These calculated values have been blurred a little, so none is exact.

For molybdenum interstitial migration in polar orthorhombic HfO2 (Pca21, q = +2) (remark: If the spin changes on the way, to 2 unpaired electrons, the barrier in r2SCAN could be as low as 2.79 eV; If the spin changes on the way, to 2 unpaired electrons, the barrier in HSE06 could be as low as 2.98 eV), approximate hybrid DFT (HSE06) gives the E_mig along [1 0 0] as about 3.28 eV.
For Zr on Hf's site next to interstitial H in monoclinic HfO2 (P21/c), the pair binding energy (isolated defects minus complex) for Zr_{Hf}⁰ + H_{i}⁻ -> (Zr_{Hf}–H_{i})⁻ expected from approximate hybrid DFT (HSE06) is about -0.15 eV.
The entry for the W Σ9(221) GB with S substituting for W at the compressed site (2× supercell) records the approximate DFT (r2SCAN) segregation energy per point defect as about -3.06 eV.
The approximate hybrid DFT (HSE06) result for the conduction-band edge of AlN above that of GaN of the interface of AlN on GaN(0001) is 1.42 eV.
Checked the approximate hybrid DFT (HSE06) metastable donor ionization energy (+/0) for a hydrogen interstitial complexed with a tin-for-gallium substitution (H_{i}–Sn_{Ga}) in zinc-blende GaAs and got about 0.99 eV.
The approximate hybrid DFT (HSE06) pair binding energy (isolated defects minus complex) for neutral pair from neutral constituents for a missing carbon atom complexed with a boron-for-carbon substitution (VC–BC) in 3C-SiC (F-43m) is about 1.99 eV.
The segregation energy per point defect that approximate r²SCAN (VASP, on a learned potential's structure, cutoff ev: 450, grain ang: 12.5, mesh ang: 32, relaxed ang: 9) assigns to a Σ13(510) grain boundary in Cu, second form, with its tight atom taken out is about -1.5 eV.
The approximate hybrid DFT (HSE06) number for the E(2+/+) - E_VBM of a magnesium-for-hafnium substitution complexed with a lanthanum-for-hafnium substitution (MgHf–LaHf) in HfO2 (Pca21) (remark: the host may rearrange around La_Hf–Mg_Hf(+2); the host may rearrange around La_Hf–Mg_Hf(+1)) is about 0.2 eV.
Q: What is the approximate DFT (r2SCAN) E(0/2-) - E_VBM for a hydrogen interstitial complexed with a lanthanum-for-zirconium substitution (H_{i}–La_{Zr}) in zircon-type ZrSiO4? A: 4.08 eV.
According to approximate DFT (r2SCAN), the segregation energy from bulk Si for C substituting for Si at the interface between GaP and the Si(001) substrate (1.69×10¹⁴ per cm²) equals -0.4 eV.
